Properties predicted by machine learning for real and hypothetical materials (not first-principles results):

Hf4 Mg2 O11 (space group P6$_3$), for T = 300 K | ML-r2SCAN meta-GGA | four phonon percent of heat carrying phonons scattering 7.2
Ag2 Cd1 Si1 Te4 (space group I-42m), for T = 300 K | ML-r²SCAN+rVV10 | four phonon percent of heat carrying phonons scattering 31.5